Estimates, from a fitted model

For each compound: ML-estimated band gap [eV]; ML-estimated formation enthalpy [eV per atom]
Co3Sn0.98Eu0.02InS2, 0.35, -0.40
Tl1.5Ag0.5GeTe3, 0.36, -0.23
In2Se5 (indium selenide), 1.60, -0.43
Li2Ti0.53Sn0.47I6 (lithium titanium tin iodide), 1.34, -0.96
Pb0.4Ca0.3Sr0.3MoO3.6S0.4, 2.72, -2.18
Rb2DyAg3O4 (rubidium dysprosium silver oxide), 2.38, -1.51
LiBi3Se2O11, 3.44, -1.21
YMoN3 (R3c), 1.55, -1.00
As0.0402Ir0.6298S2, 1.61, -0.45
K3Fe5Se6O21, 2.49, -1.40
Rb4Cu3Bi9S17 (rubidium copper bismuth sulfide), 0.66, -0.57
LiSi1.2Hf0.8N3, 4.39, -1.43
Ag1.92Cu0.08Ga2Te3Se, 1.33, -0.36
RbAg5Te3 (rubidium silver telluride), 0.61, -0.34
Zn2Mo2.94S0.06O8, 1.75, -1.96
BBr2Cu2O3Rb (R32), 2.96, -1.51
YAgHfTe4 (yttrium silver hafnium telluride), 0.54, -1.03
NaCaCO3F, 6.78, -2.63
Mg0.15Fe0.85O (magnesium iron oxide), 1.89, -1.72
Hf0.6Re2.4S4Cl, 1.58, -0.83
Bi0.9La0.1FeO3 (bismuth lanthanum iron oxide), 2.22, -1.61
Ti0.8Si0.2O2, 3.25, -3.23
O13Si4Zn5, 5.73, -2.56
CuH6AuC5S3O, 1.89, -0.07
K4Br1.2Cl0.8O, 3.05, -1.76
MnSbS0.7O0.3, 1.02, -0.69
La0.6Eu2.4Fe5O12 (lanthanum europium iron oxide), 1.91, -2.44
LiAl3P2S10, 3.46, -0.94
Tl2Ge2O5, 3.54, -1.51
cubic Cd0.967Te0.16Cr2Ga0.022Se3.84 (Fd-3m), 1.25, -0.72
Mn2TaCrO6, 2.48, -2.52
LaSmFe2O8 (lanthanum samarium iron oxide), 1.25, -2.39